| Compound | Symmetry | Theory | Highest longitudinal piezoelectric charge constant d [pC/N] |
|---|---|---|---|
| Pb15SiO17 | Pmm2 | ML-r²SCAN+rVV10 and r²SCAN | 5.7 |